According to ML-r2SCAN+rVV10, LaInAsRhSe3 (Cmmm) has an elastic modulus c13 of 52 GPa.
At the ML-r²SCAN level, MgScTa3Ga (Pmma) shows a predicted band gap including spin-orbit coupling of 0.0 eV.